In addition, the ML-estimated lattice constant a of Fd3̄m Co₀.₆₅Mn₀.₃₅Cr₂O₄ is 9.04 ångströms.
In addition, the ML-estimated lattice constant a of R3̄ Rb₂ZrH₆O₆ is 7.28 ångströms.